ML estimates for known or invented materials (not simulated directly).

Crystal  Functional  Remark  Dielectric constant κ (static)
germanium-silicon-tellurium-sulfur glass (6 at.% Ge, 15 at.% Si, 20 at.% Te and 59 at.% S)  ML-r²SCAN  a learned potential made the glass  8.3
Si19.9Al13.3La5.9O45.7N15.2 glass  ML-r²SCAN  a learned potential made the glass  9.8
amorphous Si62Nb31Ni7 oxynitride with 35% N  ML-r²SCAN  a learned potential made the glass  10.4
amorphous Hf76Al13Mo11 oxynitride with 25% N  ML-r²SCAN  a learned potential made the glass  20.8
amorphous H35N24B32Si9 at 2.492 g/cm³  ML-r²SCAN  a learned potential made the glass  8.7
germanium-arsenic-tellurium glass (6 at.% Ge, 71 at.% As and 23 at.% Te)  ML-r²SCAN  a learned potential made the glass  19.7
La-Zr-Y-Bi-O glass (cation ratio La:Zr:Y:Bi = 35:32:23:10)  ML-r²SCAN  a learned potential made the glass  23.7
Ti-Lu-Al-Zr-O glass (cation ratio Ti:Lu:Al:Zr = 30:26:24:20)  ML-r²SCAN  a learned potential made the glass  18.2
amorphous Y61Ta33Ti6 oxide  ML-r²SCAN  a learned potential made the glass  19.9
Ba-doped Ta2O5 glass (5 cation % Ba)  ML-r²SCAN  a learned potential made the glass  19.2
Ta-Hf-Sr-O glass (cation ratio Ta:Hf:Sr = 42:33:25)  ML-r²SCAN  a learned potential made the glass  16.4
amorphous Mo46Si39B9O6 at 2.226 g/cm³  ML-r²SCAN  a learned potential made the glass  17.2